Estimates, from a fitted model

# ML-estimated thermal conductivity λ [W/(m K)]; ML-estimated formation enthalpy [eV/atom]; ML-estimated shear modulus [GPa]; ML-estimated elastic modulus [GPa]
Gd0.99Sc0.01TaO4: 3.6, -3.54, 75, 189
Sc₂Ti₂O₇: 3.2, -3.56, 100, 258
RbScTi₂O₆: 2.3, -3.27, 62, 164
NaZn₄P₃: 2.5, -0.39, 28, 71
RbInDySb2HO9: 2.0, -2.12, 49, 125
BeZr₃P₄: 21, -1.33, 80, 202
Hg₀.₇₃Cd₀.₂₇Te: 1.0, -0.24, 15, 37.9
Ti₄PdSb₂: 3.0, -0.64, 50, 133
KCd2Cl5: 0.9, -1.57, 9, 22.9
In₄GeS₇: 1.2, -0.65, 21, 55
Nd₀.₀₁VDy₀.₉₉O₄: 7.7, -3.19, 52, 137
SrBiPb₂Se₃F₃: 0.78, -1.74, 23, 59
Si0.8Ge0.2O2: 4.1, -2.92, 40, 88
Lu₂MnSe₄: 2.6, -1.67, 22, 59
Sr₆Se₅O: 3.2, -2.40, 29, 72
K₁₀Sn₂S₉: 1.0, -1.27, 9, 22.4
NiSbS₃: 2.0, -0.37, 26, 65
Ca0.49Sr0.51F2: 4.4, -4.24, 37, 92
Zn2GeSiP4: 20, -0.36, 53, 134
cubic perovskite CsTaO₃: 6.6, -2.83, 100, 254
CeZn₃As₃: 2.5, -0.66, 37, 93
Zr₀.₈₅Nb₀.₁₅FeSi: 5.6, -0.75, 100, 253
monoclinic Gd(SeO₃)F (P2₁/c, #14): 1.8, -2.61, 32, 81
InSb₂: 6.3, -0.09, 20, 53